Predictions of a model fitted to DFT for possibly hypothetical materials (not calculations)

cubic CaUO4 (calcium monouranate) (space group #227), v_{O}^× center, O-rich / ML-r2SCAN / defect formation energy 3.8 eV
Ba(BrO3)2·H2O (space group Cc) / ML-r2SCAN+rVV10 / bulk modulus 34 GPa
AlV3B2 (space group R-3m) / ML-r2SCAN / energy of formation -0.6 eV/atom
TaRu on Ge(111) / ML-r2SCAN with HSE06 band edges (remark: this method failed a lab check) / electron barrier 0.6 eV